Estimated by a model fitted to DFT

- 4H-SiC, first-neighbour pair formed by substitutional Al on the Si site and an interstitial Co atom: ML-predicted HSE06 complex binding energy for total charge -1 0.3 eV
- wurtzite GaN, Cd substituting for Ga immediately neighbouring O at an interstitial site: estimated HSE06 binding energy when E_F lies at mid-gap 0.01 eV
- monoclinic HfO2, Ti_Hf-Cu_i pair: ML-predicted HSE06 complex binding energy with E_F at the host's own trapped hole's level 0.32 eV
- α-Al2O3, complex of S on the O sublattice and substitutional Hf on the Al site at nearest-neighbour separation: ML-predicted HSE06 stabilization energy of the pair in Hf_Al(+1) + S_O(+1) → Hf_Al–S_O(+2) -0.26 eV
- Hf0.5Zr0.5O2 in hafnia's polar orthorhombic form, with Hf and Zr in alternate (001) planes, Sc on Zr's site next to Y on Hf's site: surrogate HSE06 binding energy (positive if they attract) (between neutral defects) 0.85 eV
- diamond cubic Si, nearest-neighbour configuration of interstitial Ni and the Ni_i defect: surrogate HSE06 defect-pair binding energy for Ni_i(0) + Ni_i(0) → Ni_i–Ni_i(0) 0.12 eV
- beta-Ga2O3, arsenic replacing a gallium atom next to a lithium atom at an interstitial site: ML-predicted HSE06 energy released by the reaction As_Ga(+2) + Li_i(+1) → As_Ga–Li_i(+3) -0.63 eV